formula; space group; functional; bulk modulus [GPa]
Ir₂FeGe; P4̄3m; ML-r2SCAN+rVV10; 257